| Compound | Space group | Method | Incompressibility [GPa] |
|---|---|---|---|
| ordered Ta₀.₇₅Nb₀.₂₅S₂ | P4̄2₁c | ML-r2SCAN+rVV10 | 48.7 |